Estimates, from a fitted model

# ML-estimated energy gap [eV]; ML-estimated characteristic Debye temperature [kelvins]; ML-estimated thermal conductivity [W/(cm K)]; ML-estimated atomic volume Ω [Å³]
RbHgBiS₃: 1.84 150 0.00445 28.0
Sr₂Rh₀.₀₃Ir₀.₉₇NbO₆: 2.01 394 0.0317 12.54
KSn0.32Ge0.68Br3 [R3m]: 2.46 141 0.00399 34.4
Sr₃Sc₁.₉₆La₀.₀₄Cd₂S₂O₅: 3.28 340 0.0197 16.86
SrYAgSe₃: 2.23 227 0.0114 25.3
iron(III) sulfide: 0.82 376 0.051 15.86
In₆Hg₃Sb₄Se₁₂S₆: 1.63 173 0.0052 26.3
LaMg₂F₇Tb: 2.91 388 0.0216 13.90
K₂NiH₄: 2.44 270 0.0215 16.60
Sn₀.₂Te₀.₈Br₂ [Pnma]: 1.95 121 0.0051 35.1
Zn₀.₀₂Cd₀.₉₈S: 2.45 218 0.097 24.9
Cs₂Ho₂SeS₃: 3.41 231 0.0154 29.4
PrDy3S6: 2.29 283 0.0148 22.9
Ga₀.₈₉Sb₁.₁₁Se₀.₃: 0.63 239 0.0372 27.9
ZnSe₀.₉₅S₀.₀₅: 2.66 277 0.080 22.6
CuGa₀.₇₅In₀.₂₅S₂: 2.10 324 0.0326 19.41
Mg2ZnAs2 [Cm]: 1.36 326 0.0246 20.6
Sb₂Te₂.₆Se₀.₄: 0.32 171 0.0102 31.3
NbTe0.5Se1.5Br2: 1.16 175 0.0115 27.0
ErB(SbO₄)₂: 3.54 429 0.052 11.84
Hf₀.₈₉Cu₀.₁₁O₂: 3.33 430 0.0456 11.54
Ce(TmS2)3: 1.46 283 0.0135 23.0
CsC₄S₃N₂H₄Cl: 3.08 188 0.0143 16.71
K₂ZnO₂: 3.73 309 0.0247 17.80
NaSc0.5Ho0.5S2: 3.39 350 0.0285 21.2
TbGa₄Cu₃O₁₂: 1.68 558 0.0422 9.78
CuIn₀.₆Al₀.₄Se₂ [I4̄2d]: 1.49 239 0.0255 23.1
Cu₂WSe₃.₉₄S₀.₀₆: 1.68 183 0.0332 23.6
Cs0.08Rb0.92YS2: 3.96 289 0.0267 27.3
MnZn(GaN₂)₂: 1.65 519 0.199 11.41
K₂Ti₂.₁V₀.₉O₈: 2.70 424 0.0171 14.48
Y₂TeO₂: 2.18 323 0.0501 19.02